Neural-network predictions for materials that may not exist (not simulated directly)

Ga2Zr (I41/amd), paired Ga-on-Zr and Zr-on-Ga antisites, charge: 0
functional: ML-DFT (r2SCAN)
energy to exchange two nearby atoms: 2.6 eV